None of the values below was calculated or measured; each is a machine-learned estimate of what the named method would yield. Some random noise has been added.

With exchange and correlation described by ML-r²SCAN+rVV10, the relaxed work of separation for the Mo(110)/La2O3(0001) junction incorporating fluorine at 1.00 monolayer coverage (remark: this method failed a lab check: a work of adhesion's change between two substrates) is 1.7 J m-2.
With exchange and correlation described by ML-r²SCAN+rVV10, the work of separation (relaxed, with the impurity staying on whichever surface gives the lower energy) for the Ag(111)/Si2N2O(010) junction incorporating zirconium at an areal density of 8.1 nm^-2 (remark: this method failed its lab check) is 2.4 J m-2.
What does ML-r²SCAN give for the work of separation of an overlayer of Ta(110) on Ti-terminated Ti5Si3(0001) with fluorine at a coverage of 0.56 ML at the buried interface (remark: not checked against measurements)? about 0.9 J m-2.
In the ML-r²SCAN description of a film of Sr(111) on TiAl-terminated Ti3AlC(001) with 0.67 ML of sulfur at the interface (remark: not checked against measurements), the relaxed work of separation (impurity left on the energetically preferred surface) is 0.69 J m-2.
We report the ML-r²SCAN relaxed film-substrate work of separation for Ba(110) on Ta2Si(112) with boron at 1.25 monolayer coverage where the two meet (remark: not checked against measurements) as 2.17 J m-2.
The short answer is that the ML-r²SCAN+rVV10 work of separation after relaxation for Rh(001) on baddeleyite-structured HfO2(-111) with an amount of sulfur equivalent to 0.83 ML between them (remark: this method failed a lab check: a work of adhesion's change between two substrates) is about 0.32 J m-2.
ML-r²SCAN separation energy per unit area (after relaxation, impurity kept on the side that minimizes the energy) for an overlayer of Ir(111) on Sr-terminated SrHfO3(010) with carbon impurities at 2.0e14 cm⁻² at the buried interface (remark: not checked against measurements): about 0.96 J m-2.
The ML-r²SCAN value of the work of separation after relaxation for an interface holding 4.3e14 sulfur atoms per square centimetre between Zn(0001) and B-terminated W2B(001) (remark: not checked against measurements) is 0.6 J m-2.
Note on the Co(0001)/PdCoO2(01-12) stack with boron at a coverage of 2/3 ML between the layers (remark: this method has passed no lab check, and failed one on pairs that react): relaxed adhesion energy (work per area to split the interface, minimized over which surface keeps the impurity) with ML-r²SCAN+rVV10 is 2.80 J m-2.
Next is Ti(0001) on ZnF2(100) with an amount of phosphorus equivalent to 0.80 ML trapped beneath the film (remark: this method has passed no lab check, and failed one on pairs that react), where ML-r²SCAN+rVV10 puts the relaxed separation energy per unit area at 0.8 J m-2.
Result for an interface holding an amount of boron equivalent to 1.25 ML between Sn(100) and TiSi(001) (remark: not checked against measurements), ML-r²SCAN level, film-substrate work of separation (including relaxation, with the impurity remaining on the surface where it is more stable): 0.9 J m-2.
Within ML-r²SCAN, the impurity-modified work of separation for Cu(001)/TaB(111) with 1/4 ML of hydrogen between film and substrate (remark: not checked against measurements) comes to 2.49 J m-2.
For the interfacial work of separation for Sr-terminated SrVO3(001) coated with W(110), with 1.3e15 atoms/cm² of boron at the boundary (remark: not checked against measurements), the ML-r²SCAN value is about 1.2 J m-2.
Modelling an interface holding a sheet density of 1.3e15 oxygen atoms per cm² between Ag(111) and Ti-terminated Ti5Si3(0001) (remark: this method has passed no lab check, and failed one on pairs that react) with ML-r²SCAN+rVV10, one finds that the relaxed adhesion energy (work per area to split the interface, minimized over which surface keeps the impurity) is 0.8 J m-2.
